{"formula": "CoMg6S7", "sg": "R-3, rhombohedral", "xc": "ML-HSE06 hybrid DFT", "total (electronic + ionic) dielectric constant": 15}
{"formula": "CaCu2Te3", "sg": "Imm2, orthorhombic", "case": "neutral vacancy on the Te sublattice (VTe), Te-rich conditions", "xc": "ML-r2SCAN+rVV10", "formation enthalpy [eV]": 1.2}
{"formula": "W0.75Al0.09Zr0.06B0.1 metallic glass", "xc": "ML-r2SCAN meta-GGA", "remark": "a learned potential made the glass; the modulus is about 15% above a fully relaxed glass's", "Young's modulus of elasticity [GPa]": 214}
{"formula": "InNi2Si", "sg": "P4/mmm, tetragonal", "xc": "ML-r2SCAN meta-GGA", "free-carrier plasma frequency [eV]": 6.1}
{"formula": "NaLaMgWO6", "sg": "P21", "xc": "ML-r2SCAN meta-GGA", "remark": "without LO-TO splitting", "highest phonon wavenumber at q = 0 (without LO–TO splitting) [1/cm]": 854}
{"formula": "La2O6ZnZr", "sg": "P21/c, monoclinic", "xc": "ML-r2SCAN+rVV10", "rigidity modulus [GPa]": 64}
{"formula": "Au10Sb3Te3(20-21) slab", "sg": "P-3m1, trigonal", "xc": "ML-r2SCAN+rVV10", "work function [eV]": 4.8}
{"formula": "a-Zr0.84Ge0.16O2", "xc": "ML-r2SCAN+rVV10", "remark": "a learned potential made the glass", "energy of formation from the elements [eV/atom]": -3.4}